{"compound": "BaCrW2O10", "space_group": "P-1", "system": "(111) surface, from the bulk band edges", "method": "ML-HSE", "VBM depth below vacuum [eV]": 8.90}
{"compound": "In2AsN", "space_group": "P4bm", "system": "As and In on each other's sites, charge: 0", "method": "ML-r²SCAN+rVV10", "total energy change on exchanging the positions of two nearby atoms [eV]": 2.86}
{"compound": "Ca3Mn2Bi4O14", "space_group": "C2/c", "method": "ML-r²SCAN+U and HSE06", "optical dielectric constant": 4.79}
{"compound": "Ti3TeF7", "space_group": "P3", "method": "ML-r²SCAN+U+rVV10", "hole effective mass [m₀]": 6.9}
{"compound": "amorphous Ge21Sb35Se44", "method": "ML-r²SCAN with HSE06's shift", "remark": "a learned potential made the glass; this method failed a lab check", "predicted optical band gap (Tauc) [eV]": 0.69}
{"compound": "amorphous Si6As11Te38S45", "method": "an ML model of a learned potential", "mass density ρm [g/cc]": 3.96}
{"compound": "InCuBaS3 (130) surface", "space_group": "Cmcm", "system": "from the bulk band edges", "method": "ML-HSE", "VBM depth below vacuum [eV]": 4.68}
{"compound": "Bi2O3 (0001) surface", "space_group": "R-3m", "method": "an ML model of the study of adsorption in HSE06 (starting from r²SCAN's structures)", "energy of adsorption of H2O from the Heyd–Scuseria–Ernzerhof (HSE06) functional [eV]": -0.31}
{"compound": "TiSi2O6 (111) surface", "space_group": "C2/c", "method": "ML-r²SCAN+rVV10", "surface formation energy [J m-2]": 1.34}
{"compound": "amorphous Hf49Al27Nb24 oxynitride with 15% N", "method": "ML-r²SCAN", "remark": "a learned potential made the glass", "static dielectric constant": 19.2}
{"compound": "Hf3PbO7", "space_group": "Cm", "method": "ML-HSE", "optical dielectric constant": 4.50}
{"compound": "PtSe2 monolayer supported on Nb2CS2", "method": "ML-r²SCAN+rVV10 with HSE06 band edges", "remark": "this method failed a lab check", "ΦBn [eV]": 1.39}